To the reader: each result here is what a machine-learned model estimates the named functional would give, not a calculation or measurement. Some random noise has been added.

We report the estimated HSE06 pair binding energy for an extra F atom between lattice sites paired with a substitutional Co atom at nearest-neighbour distance in Ge (Fd-3m) (remark: all defects neutral) as 1.31 eV.
We report the estimated r2SCAN relaxed interfacial work of separation for MnP-type NiGe(111) covered first with S impurities at 1.2e15 cm⁻² and then with Os(0001) (remark: not checked against measurements) as 0.3 J/m².
Going by estimated r2SCAN+rVV10, the impurity-modified work of separation for a film of Ir(111) on α-silicon nitride-type Si3N4(0001) with B at 1.9 atoms per nm² at the interface (remark: this method failed its lab check) should be 2.2 J/m2.
For reference, the estimated r2SCAN minimum segregation energy (interface minus semiconductor interior, at the most favourable site) for Rh on Si(111) with the Ta_i defect at the interface (remark: an idealized interface) is about -1.7 eV.
The short answer is that the estimated r2SCAN segregation energy (negative when the best interface site is more stable than a site inside the semiconductor) for Sb on a host lattice site located at the Si(111)/Ta2Co boundary (remark: an idealized interface) is -0.9 eV.
Within the estimated r2SCAN approximation, the segregation energy for one Cr atom in an interstitial position at the interface of amorphous Al0.6Si0.4O1.7 on Si(001) (remark: an idealized interface; a learned potential made the glass) takes the value -0.21 eV.
For reference, the estimated HSE06 association energy (energy released on pairing, with all species neutral) for the nearest-neighbour configuration of the Zr_Al substitutional defect and W occupying one Al site in Al2O3 (R-3c) is 1.62 eV.
With exchange and correlation described by estimated HSE06, the pair dissociation energy (energy needed to split the neutral pair into isolated neutral defects) for the Li_Mo substitutional defect in the first coordination shell of Ba occupying one Mo site in bulk 2H-MoS2 is 1.6 eV.
The segregation energy obtained with estimated r2SCAN for a single Cl interstitial at the interface between amorphous SnO2 and Si(001) (remark: an idealized interface; a learned potential made the glass) is about -3.2 eV.
